ML-r2SCAN+rVV10 with HSE06 band edges predicts that a B1 MgO(100)/hexagonal InGaO3(0001) junction has a band offset VBM(MgO) − VBM(InGaO3) of 1.35 eV.